Estimates for ideal, clean interfaces

Q: What does estimated r2SCAN+rVV10 give for MgSiAs2(100) deposited on cubic ZnS(110)?
A: The W_sep is 0.7 J/m2.

Q: What does estimated r2SCAN+rVV10 give for PtGe2(110) deposited on YPd3(100)?
A: The W_sep is 3.2 J/m2.

Q: What does estimated r2SCAN+rVV10 give for KMgH3(100) deposited on KSnAs(10-10)?
A: The W_sep is 0.44 J/m2.

Task: estimate the estimated r2SCAN+rVV10 result for CuAu(101)/MnP-structured NiSi(210) (remark: this method has passed no lab check, and failed one on pairs that react).
Answer: W_sep 2.61 J/m2

Task: estimate the estimated r2SCAN+rVV10 result for I41/amd TbPO4(110) on Pnma LaBO3(011).
Answer: W_sep 0.92 J/m2

Q: What does estimated r2SCAN+rVV10 give for MoGe2(001) deposited on ZnSnP2(110) (remark: this method failed a lab check: work of separation)?
A: The W_sep is 2.15 J/m2.

Q: What does estimated r2SCAN+rVV10 give for GaSb(110) deposited on As2Te3(201)?
A: The W_sep is 0.28 J/m2.

Q: What does estimated r2SCAN+rVV10 give for P42/mnm Bi2MgO6(100) on P-31m CdAs2O6(10-10)?
A: The W_sep is 1.56 J/m2.

Q: What does estimated r2SCAN+rVV10 give for W2C(111) deposited on ZrTe(10-10)?
A: The W_sep is 1.73 J/m2.

Q: What does estimated r2SCAN+rVV10 give for Zr2Si(101) deposited on hexagonal La(0001)?
A: The W_sep is 2.55 J/m2.

Task: estimate the estimated r2SCAN+rVV10 result for ZrTe3(10-1) deposited on Nb3S4(10-10).
Answer: W_sep 1.28 J/m2

Task: estimate the estimated r2SCAN+rVV10 result for Pm-3m Ti3InN(100) on Fm-3m SrS(100) (remark: this method failed a lab check: work of separation).
Answer: W_sep 1.05 J/m2

Task: estimate the estimated r2SCAN+rVV10 result for Fm-3m La(110) on Pm-3m PrHg(111).
Answer: W_sep 1.94 J/m2

Task: estimate the estimated r2SCAN+rVV10 result for Pt2Si(101) deposited on K2PdCl4(001) (remark: this method failed a lab check: work of separation).
Answer: W_sep 0.41 J/m2

Task: estimate the estimated r2SCAN+rVV10 result for Pm-3m TbMg(100) on Pnma CaTiO3(001) (remark: this method failed a lab check: work of separation).
Answer: W_sep 2.16 J/m2

Task: estimate the estimated r2SCAN+rVV10 result for Ba2ZnSb2(110) deposited on Ba2NF(01-12).
Answer: W_sep 0.7 J/m2

Q: What does estimated r2SCAN+rVV10 give for YGe3(001) deposited on NbAs(001)?
A: The W_sep is 3.31 J/m2.

Q: What does estimated r2SCAN+rVV10 give for Fm-3m Al(100) on P63/mmc TiSe(10-10)?
A: The W_sep is 0.93 J/m2.

Task: estimate the estimated r2SCAN+rVV10 result for Sr2ZnN2(001) deposited on SrBi2Ta2O9(100).
Answer: W_sep 1.5 J/m2

Q: What does estimated r2SCAN+rVV10 give for TaSe3(10-1) deposited on Pr2O2Se(0001) (remark: this method failed a lab check: work of separation)?
A: The W_sep is 0.52 J/m2.

Task: estimate the estimated r2SCAN+rVV10 result for Cd(0001)/rutile-structured RuO2(100) (remark: this method has passed no lab check, and failed one on pairs that react).
Answer: W_sep 1.14 J/m2

Task: estimate the estimated r2SCAN+rVV10 result for Mo(110) deposited on HfSi2(001).
Answer: W_sep 4.07 J/m2

Task: estimate the estimated r2SCAN+rVV10 result for Pm-3m Ni3Si(100) on P-3m1 La2O2S(0001) (remark: this method failed a lab check: work of separation).
Answer: W_sep 1.64 J/m2

Q: What does estimated r2SCAN+rVV10 give for I41/amd Sn(100) on P63/mmc Ta2AlC(0001)?
A: The W_sep is 3.28 J/m2.